Estimates, from a fitted model

# ML-estimated thermal conductivity κ [W/(m K)]; ML-estimated melting point [K]; ML-estimated linear thermal expansion coefficient [ppm/°C]; ML-estimated volume per atom [Å³ per atom]
Cd2Si2Sb3P: 2.77 920 6.4 27.0
Rb9BiTe6: 0.53 1000 31 44.5
Al3V4Zn2Fe5O24: 3.17 1500 6.6 11.61
NdW6S8: 2.19 2000 10 18.32
neodymium pyrogermanate (Nd2Ge2O7): 2.21 1700 8 13.26
ScCo2Ge: 24.5 1700 12 13.29
Ca2.98Fe0.02Al2Si3O12N0.28: 5.7 1900 6.6 10.56
ScMgBi: 6.0 1500 16 24.2
Zr0.9Ti0.1S3: 3.98 1500 12 20.4
AsPbSr: 8.6 1300 17 30.8
RbAg9O5: 1.00 1000 14 17.86
tetragonal Cs2TeC2 (space group I4/mmm): 1.43 910 24 33.5
Co2Sn0.28Si0.72: 11.7 1500 12 11.64
Li1.5Sr1.5ZnSb2 (space group Pmc21): 1.54 1300 18 25.5
Mg0.19Zn0.81O: 16.2 2100 4.6 11.99
Sm3NiGa0.94In0.06S7: 1.22 1600 11 20.9
dysprosium oxyfluoride (DyOF): 5.1 2400 13 13.18
Cu2BeSnSe4: 3.30 1200 10 21.4
Sm2Ag3SbO7: 1.39 1500 9 14.83
GdFe4Sn12: 8.8 1100 16 20.8
LiY0.48Lu0.52F4: 4.16 1100 13 11.79
Tl3SbSe3: 0.318 620 22 29.5
Na0.15Li0.85PPbO4: 1.36 1100 17 13.26
CsAgI2: 0.262 700 33 41.3